hexagonal TaB2(10-11)/half-Heusler LaPdBi(110) stack | ML-r2SCAN+rVV10 with HSE06 band edges (remark: this method failed a lab check) | φBn: 0.22 eV
Fm-3m TiN(100) on F-43m GaP(100) | ML-r2SCAN+rVV10 with HSE06 band edges (remark: this method failed a lab check) | φBn: 1.21 eV
cubic Pd3Sn(111)/rhombohedral BaGeF6(11-20) stack | ML-r2SCAN+rVV10 with HSE06 band edges (remark: this method failed a lab check) | φBn: 2.50 eV
hexagonal Ti3Se4(10-10)/rock-salt LiF(100) stack | ML-r2SCAN+rVV10 with HSE06 band edges (remark: this method failed a lab check) | φBn: 4.40 eV
P63/mmc Ru(0001) on F-43m BAs(110) | ML-r2SCAN+rVV10 with HSE06 band edges (remark: this method failed a lab check) | φBn: 1.21 eV
monoclinic Pt6Si5(001)/rhombohedral B(10-11) stack | ML-r2SCAN+rVV10 with HSE06 band edges (remark: this method failed a lab check) | φBn: 1.65 eV
hexagonal Zr(0001)/trigonal Te(10-10) stack | ML-r2SCAN+rVV10 with HSE06 band edges (remark: this method failed a lab check) | φBn: 0.35 eV
Pm-3n W(100) on Fm-3m CaS(100) | ML-r2SCAN+rVV10 with HSE06 band edges (remark: this method failed a lab check) | φBn: 0.61 eV
fluorite-type PrH2(110)/rock-salt NaI(110) stack | ML-r2SCAN+rVV10 with HSE06 band edges (remark: this method failed a lab check; 4f levels left out) | φBn: 0.72 eV
Ccce AuSn4(010) on P4/nmm LaOF(101) | ML-r2SCAN+rVV10 with HSE06 band edges (remark: this method failed a lab check) | φBn: 3.05 eV
fcc Ag(110)/wurtzite-stannite Cu2MgSiSe4(110) stack | ML-r2SCAN+rVV10 with HSE06 band edges (remark: this method failed a lab check) | φBn: 1.00 eV
orthorhombic Y3Ge5(010)/ferroelectric orthorhombic ZrO2(110) stack | ML-r2SCAN+rVV10 with HSE06 band edges (remark: this method failed a lab check) | φBn: 1.35 eV
cubic LaZn(110)/monoclinic NdCuS2(001) stack | ML-r2SCAN+rVV10 with HSE06 band edges (remark: this method failed a lab check; 4f levels left out) | φBn: 0.44 eV
P-6m2 MoP(10-10) on Fm-3m BaO(100) | ML-r2SCAN+rVV10 with HSE06 band edges (remark: this method failed a lab check) | φBn: 2.49 eV
fcc Pd(111)/trirutile Bi2MgO6(101) stack, coincidence cell 2 | ML-r2SCAN+rVV10 with HSE06 band edges (remark: this method failed a lab check) | φBn: -0.72 eV
C2/m Nb2Se(001) on Fd-3m MgAl2O4(100), fit 2 | ML-r2SCAN+rVV10 with HSE06 band edges (remark: this method failed a lab check) | φBn: 2.60 eV